a-La₂₆Si₉.₄Ti₂.₃O₆₂.₃ by an ML model of a learned potential → density 5.34 g/cm³
a-La₂₆.₂Mg₁₁.₄Al₄.₇O₅₇.₇ by an ML model of a learned potential → density 5.23 g/cm³
a-Si₂₉.₉Y₂.₇Sc₁.₄O₆₆ by an ML model of a learned potential → density 2.42 g/cm³
a-GeS (atomic ratio Ge:S = 31:69) by an ML model of a learned potential → density 2.34 g/cm³